| Formula | Method | Remark | Work of interfacial separation [J/m^2] |
|---|---|---|---|
| W(100) [Im-3m]/cubic V3Ge(100) | ML-r2SCAN+rVV10 | this method failed a lab check | 5.98 |